Machine-learning estimates, not calculations

At the ML-estimated HSE06 level, Si on the Y site complexed with C in an interstitial position in cubic yttria (remark: shallow levels aren't counted) shows a (3-/-) transition level above the valence band of 5.11 eV. According to ML-estimated HSE06, Li on Si's site next to interstitial Li in beta-Si3N4 (P63/m) (remark: shallow levels aren't counted) has a (-/0) acceptor level above the valence band of 1.24 eV. At the ML-HSE06 level, an O vacancy complexed with H in an interstitial position in low quartz (silica) (remark: shallow levels aren't counted) shows a (0/+) donor level above the valence band of 5.48 eV. At the ML-HSE06 level, Al on the Mo site complexed with H in an interstitial position in molybdenite (molybdenum disulphide) (P6₃/mmc) (remark: shallow levels aren't counted) shows a (-/0) acceptor level above the valence band of 0.03 eV. According to ML-predicted HSE06, Ca on the Zr site complexed with Lu on the Zr site in baddeleyite (zirconium dioxide) (remark: shallow levels aren't counted) has a (-/0) acceptor level above the valence band of 0.86 eV. At the estimated HSE06 level, Al on the B site complexed with vanadium in an interstitial position in boron nitride (BN) (F4̄3m) (remark: shallow levels aren't counted) shows a (+/2+) double donor level above the valence band of 2.88 eV. At the estimated HSE06 level, Mo on the In site complexed with S on the O site in bixbyite indium(III) oxide (remark: shallow levels aren't counted) shows a (5+/7+) transition level above the valence band of 0.02 eV. At the surrogate HSE06 level, O on Se's site next to a vacancy of Se in zinc-blende ZnSe (F-43m) (remark: shallow levels aren't counted) shows a (0/2+) transition level above the valence band of 1.35 eV. At the ML-predicted HSE06 level, Ge on the Ti site complexed with Re on the Ti site in rutile (titanium dioxide) (remark: shallow levels aren't counted) shows a (-/0) acceptor level above the valence band of 3.32 eV. According to estimated HSE06, N on O's site next to P on Mg's site in MgO (Fm-3m) (remark: shallow levels aren't counted) has a (2+/3+) triple donor level above the valence band of 0.03 eV. According to estimated HSE06, Ti on the Si site complexed with Cl in an interstitial position in 4H-silicon carbide (remark: shallow levels aren't counted) has a (-/0) acceptor level above the valence band of 2.5 eV. According to ML-estimated HSE06, Na on the Ga site complexed with P on the N site in gallium nitride (GaN) (remark: shallow levels aren't counted) has a (2+/4+) transition level above the valence band of 0.4 eV. According to ML-HSE06, Mn on the Al site complexed with interstitial N in aluminum nitride (AlN) (remark: shallow levels aren't counted) has a (4-/2-) transition level above the valence band of 5.47 eV. According to estimated HSE06, N on the P site complexed with Ti on the In site in indium phosphide (InP) (remark: shallow levels aren't counted) has a (0/+) donor level above the valence band of 0.81 eV. At the ML-HSE06 level, Se on the O site complexed with W on the Al site in corundum (aluminum oxide) (remark: shallow levels aren't counted) shows a (+/2+) double donor level above the valence band of 3.46 eV. At the surrogate HSE06 level, Y on Hf's site next to a vacancy of Zr in HfZrO4 (Pc) (an ordered alloy) (remark: shallow levels aren't counted) shows a (5-/3-) transition level above the valence band of 2.19 eV. At the ML-HSE06 level, La on W's site next to Zr on W's site in 2H-WSe2 (P63/mmc) (remark: shallow levels aren't counted) shows a (3-/2-) triple acceptor level above the valence band of 1.23 eV. According to surrogate HSE06, B on the Sc site complexed with Lu on the Sc site in cubic scandia (Ia3̄) (remark: shallow levels aren't counted) has a (+/2+) double donor level above the valence band of 0.42 eV. At the surrogate HSE06 level, Zn on the Ge site complexed with an O vacancy in α-quartz germania (P3₁21) (remark: shallow levels aren't counted) shows a (+/2+) double donor level above the valence band of 0.77 eV. At the surrogate HSE06 level, Mo on La's site next to a vacancy of O in hexagonal La2O3 (P-3m1) (remark: shallow levels aren't counted) shows a (2-/-) double acceptor level above the valence band of 4.55 eV. At the ML-HSE06 level, Be in an interstitial position complexed with N in an interstitial position in monoclinic hafnia (P2₁/c) (remark: shallow levels aren't counted) shows a (4+/5+) transition level above the valence band of 0.73 eV. At the estimated HSE06 level, Al on the W site complexed with Si on the W site in 2H-tungsten disulfide (P6₃/mmc) (remark: shallow levels aren't counted) shows a (2-/-) double acceptor level above the valence band of 0.51 eV. At the surrogate HSE06 level, In on Ge's site next to In on Si's site in zinc-blende SiGe (F-43m) (an ordered alloy) (remark: shallow levels aren't counted) shows a (-/0) acceptor level above the valence band of 0.15 eV. At the estimated HSE06 level, Ca on Be's site next to interstitial Li in wurtzite BeO (P63mc) (remark: shallow levels aren't counted) shows a (-/+) transition level above the valence band of 7.74 eV. According to surrogate HSE06, La on the Ga site complexed with C in an interstitial position in gallium arsenide (GaAs) (remark: shallow levels aren't counted) has a (-/0) acceptor level above the valence band of 1.14 eV. According to estimated HSE06, Be on the Ga site complexed with Li on the In site in IGZO (InGaZnO₄) (P2/m) (chemically ordered alloy) (remark: shallow levels aren't counted) has a (3-/2-) triple acceptor level above the valence band of 1.73 eV. According to ML-HSE06, Si on the O site complexed with H in an interstitial position in zinc oxide (ZnO) (remark: shallow levels aren't counted) has a (+/3+) transition level above the valence band of 0.5 eV. At the ML-predicted HSE06 level, an As substitutional complexed with a Ga substitutional in diamond (carbon) (remark: shallow levels aren't counted) shows a (0/+) donor level above the valence band of 0.93 eV.